Properties predicted by machine learning for real and hypothetical materials (not first-principles results):

We ran ML-r²SCAN + spin-orbit coupling on C10H10Br2N6O2Zn (space group P21/m) and found that its r2SCAN gap with the coupling is 2.38 eV.